{"formula": "film of KCl(100) on NaBr(100)", "xc": "ML-r²SCAN+rVV10 with HSE06 band edges", "band offset VBM(KCl) − VBM(NaBr) [eV]": -0.85}
{"formula": "film of GaSb(110) on MgAl₂Se₄(0001)", "xc": "ML-r²SCAN+rVV10 with HSE06 band edges", "band offset VBM(GaSb) − VBM(MgAl₂Se₄) [eV]": 0.74}
{"formula": "Fd-3m Y2Ti2O7(110) on R-3m YOF(0001)", "xc": "ML-r²SCAN+rVV10 with HSE06 band edges", "band offset VBM(Y₂Ti₂O₇) − VBM(YOF) [eV]": 0.11}
{"formula": "film of Sr₃P₄(110) on Sr₂TiO₄(001)", "xc": "ML-r²SCAN+rVV10 with HSE06 band edges", "band offset VBM(Sr₃P₄) − VBM(Sr₂TiO₄) [eV]": 2.07}
{"formula": "film of SrF₂(111) on CaMoO₄(001)", "xc": "ML-r²SCAN+rVV10 with HSE06 band edges", "band offset VBM(SrF₂) − VBM(CaMoO₄) [eV]": -1.64}
{"formula": "film of hexagonal GaN(11-20) on Cu₂CdSnS₄(001)", "xc": "ML-r²SCAN+rVV10 with HSE06 band edges", "band offset VBM(GaN) − VBM(Cu₂CdSnS₄) [eV]": -0.54}
{"formula": "film of LaCuOSe(100) on BaPdS₂(010)", "xc": "ML-r²SCAN+rVV10 with HSE06 band edges", "band offset VBM(LaCuOSe) − VBM(BaPdS₂) [eV]": 0.41}
{"formula": "film of NaH(100) on RbHoSe₂(10-11)", "xc": "ML-r²SCAN+rVV10 with HSE06 band edges", "remark": "4f levels left out", "band offset VBM(NaH) − VBM(RbHoSe₂) [eV]": 0.31}